Machine-learning estimates, not calculations

1. monoclinic HfO2, C at an interstitial site immediately neighbouring P on the Hf sublattice: ML-estimated HSE06 binding energy (positive if they attract) (Fermi level at the conduction band's bottom) 0.26 eV
2. Si-I, Mn_i defect next to substitutional Sn on the Si site: estimated HSE06 E_B (neutral) 0.1 eV
3. rutile SnO2 (P42/mnm), La_Sn substitutional defect in the first coordination shell of the Si-on-Sn substitution: ML-estimated HSE06 (remark: shallow levels aren't counted) location of ε(+2/+1) above the valence band edge 0.03 eV
4. C (Fd-3m), As migration by the interstitial mechanism, diamond-cubic, charge 0: ML-predicted r2SCAN migration barrier 4.03 eV
5. bulk hexagonal BN, P on N's site next to Se on N's site: ML-predicted HSE06 pair binding energy at total charge -1 1.49 eV
6. Si3N4 (P63/m), vacancy-mediated C diffusion, β-phase, on N's site, paired with a vacancy of N, charge +2: ML-predicted r2SCAN kinetic barrier to long-range diffusion 3.93 eV
7. wurtzite GaN (P63mc), Sb in place of one Ga atom beside Ge at a Ga site: ML-HSE06 (remark: shallow levels aren't counted) transition level below conduction band (+2/+1) 0.2 eV
8. α-quartz SiO2, N_O-V_Si pair: ML-estimated HSE06 complex binding energy for total charge +1 4.84 eV